README: all listed values are machine-learned estimates of what the stated method would give and should not be cited as calculations or measurements. Some random noise has been added.

In this work, the overall cluster binding energy (all species neutral, positive when more stable than the fully separated parts) for a single P2BiV defect in diamond-cubic Ge (Fd-3m) at the estimated HSE06 hybrid DFT level is 4.6 eV.
In the estimated r2SCAN meta-GGA description of an extra Li atom between lattice sites located at the SiGe(001)/ScGa₂ boundary (remark: an idealized interface), the solute segregation energy (energy with the dopant at its preferred interface site less that with it in the semiconductor) is -1.0 eV.
We report the estimated HSE06 hybrid DFT association energy for neutral defects (energy cost of separating the pair) for W at an interstitial site neighboring the Ga vacancy in GaP (gallium phosphide) as about 4.76 eV.
Result for a layer of Al₃Sc(111) on a substrate of SiC(112̄0) (4H type) with F at 7.5 atoms per nm² sandwiched between them (remark: this method failed its lab check), estimated r2SCAN+rVV10 level, relaxed work of separation (cost per unit area of detaching the film, with the impurity on the more favourable face): 1.76 J/m^2.
Our estimated r2SCAN meta-GGA estimate of the interfacial dopant segregation energy for the N interstitial at the interface of Ba on Si(001) (remark: an idealized interface) is -2.6 eV.
Estimated relaxed separation work for Zr(0001) on A-type sesquioxide-structured La₂O₃(0001) with a sheet density of 1.0e15 S atoms per cm² where the two meet (remark: this method failed a lab check: a work of adhesion's change between two substrates) (estimated r2SCAN+rVV10): 1.02 J/m^2.
Modelling the complex formed by interstitial Fe and a Te substitutional in Si-I with estimated HSE06 hybrid DFT, one finds that the binding energy (positive if they attract) (between neutral defects) is 0.2 eV.
The neutral-pair binding energy obtained with estimated HSE06 hybrid DFT for one Ru atom adsorbed on the sheet with Ca substituting for Mo as its nearest neighbour in ML MoSe₂ is 1.93 eV.
The estimated HSE06 hybrid DFT result for the interstitial-to-cluster binding energy of a single S interstitial trapped by the vacancy-dopant cluster Se4V in diamond-cubic Ge (Fd-3m) (remark: all defects neutral) is about 1.39 eV.
In this work, the relaxed work of adhesion for CuAu(101) in contact with molybdenum disilicide-structured WSi₂(101) across an interface containing 1.2e15 atoms/cm² of S (remark: not checked against measurements) at the estimated r2SCAN meta-GGA level is 0.6 J/m^2.
For a Cr–W defect pair (Cr_Ti–W_i) in anatase (TiO2), the binding energy (positive if they attract) (between neutral defects) expected from estimated HSE06 hybrid DFT is 3.58 eV.
At the estimated r2SCAN+rVV10 level, the relaxed work of separation (impurity left on the energetically preferred surface) for X2 oxyorthosilicate-structured Y₂SiO₅(1̄11) covered first with 1.1e15 atoms/cm² of Mg and then with Ni(111) (remark: this method failed a lab check: a work of adhesion's change between two substrates) is about 1.51 J/m^2.
The interface segregation energy (lowest-energy interface site minus semiconductor bulk site) obtained with estimated r2SCAN meta-GGA for the H interstitial at the buried interface of Ca₅Ge₃-covered Si(110) (remark: an idealized interface) is -2.0 eV.
Based on estimated r2SCAN meta-GGA, the segregation energy (final minus initial energy as the dopant leaves the semiconductor interior for the best interface site) for one S atom in place of a host Ge atom at the Ge(001) face beneath a layer of ZrSi (FeB type) (remark: an idealized interface) is estimated at -3.0 eV.
